Estimated by a model fitted to DFT

According to ML-estimated HSE06, the Be_Hf-Ta_Hf complex in o-HfO2 (Pca21) has a binding energy at E_F = mid-gap of 0.66 eV.